Approximate values from a learned model for known or invented materials (not calculations):

1. Ac3AlVS7 (P63): ML-r2SCAN and HSE06 (e_31,f²/ε)_max 6.46 GPa
2. BaCu₂FeS₄ (I222): ML-r2SCAN meta-GGA (e_31,f²/ε)_max 0.42 GPa
3. TiP₂Se₆ (Fdd2): ML-r2SCAN meta-GGA (e_31,f²/ε)_max 0.11 GPa
4. HgPSe₂ (P-4m2): ML-r2SCAN+rVV10 and r2SCAN (e_31,f²/ε)_max 1.51 GPa
5. HgMgTe2 (P-4m2): ML-r2SCAN meta-GGA (e_31,f²/ε)_max 0.21 GPa
6. TbTl₇Cu₈Pb₁₄Se₂₈S₂ (I-42m): ML-r2SCAN+U and PBEsol+U (e_31,f²/ε)_max 0.44 GPa
7. Sr₃Ru₂O₇ (bilayer strontium ruthenate) (Cmc2₁): ML-PBEsol+U (e_31,f²/ε)_max 0.92 GPa
8. ordered MgTe₀.₅S₀.₅ (I-42d): ML-r2SCAN meta-GGA (e_31,f²/ε)_max 0.90 GPa
9. AgCo₃(CO₃)₄ (C2): ML-r2SCAN and HSE06 (e_31,f²/ε)_max 1.37 GPa
10. ordered Cd₀.₅Zn₀.₅O (I-42d): ML-r2SCAN meta-GGA (e_31,f²/ε)_max 14.56 GPa
11. DyBiV₂O₈ (I-4m2): ML-r2SCAN meta-GGA (e_31,f²/ε)_max 1.11 GPa
12. AlMo₂(BO₃)₃ (P321): ML-r2SCAN+U and PBEsol+U (e_31,f²/ε)_max 0.61 GPa
13. SrZnO2 (P3121): ML-r2SCAN meta-GGA (e_31,f²/ε)_max 22.46 GPa
14. YTaIr₂Sb₂ (Pmm2): ML-r2SCAN meta-GGA (e_31,f²/ε)_max 1.18 GPa
15. LaGeIrO₆ (P312): ML-r2SCAN and HSE06 (e_31,f²/ε)_max 1.57 GPa
16. Sr₂Ca₂HfThPo₈ (I-4m2): ML-r2SCAN meta-GGA (e_31,f²/ε)_max 0.21 GPa